## AuGa on AlSb(110)
ML-r2SCAN with HSE06 band edges results
remark: this method failed a lab check
electron barrier: 1.06 eV

## monolayer MoSSe (Se side down) in contact with NbS$_{2}$
ML-r2SCAN+rVV10 results
unrelaxed work of separation: 0.36 J/m²

## Pd$_{2}$Si(10$\bar{1}$0) on Li$_{2}$ZrF$_{6}$(10$\bar{1}$0)
ML-r2SCAN+rVV10 results
remark: this method failed a lab check
work of separation: 0.32 J/m²

## glassy Si$_{65}$C$_{13}$H$_{22}$ (density 2.447 g/cm³)
ML-r2SCAN+rVV10 results
remark: a learned potential made the glass
Young's modulus: 127 GPa

## tetragonal KCO (I4/mmm)
ML-DD-r2SCANH with spin-orbit coupling results
predicted band gap: 5.91 eV

## AlGaN (6.25% Al)/In$_{0.375}$Al$_{0.5625}$Ga$_{0.0625}$N heterojunction on ZnO(0001)
ML-HSE06+SOC results
remark: this method failed a lab check
electron barrier from the first layer into the second: -0.43 eV

## trigonal HgS (mercury(II) sulfide) (P3$_{2}$21), substitutional Li on the Hg site ($\mathrm{Li_{Hg}}$)
an ML model of the study of a defect (r2SCAN+rVV10, against HSE06's band edges) results
remark: further charges may be stable
defect's formation energy in mid-gap, under the growth that favours it: 0.49 eV

## Na2ReBr6 (Fm-3m)
ML-r2SCAN+rVV10 results
hole mass: 1.80 m_e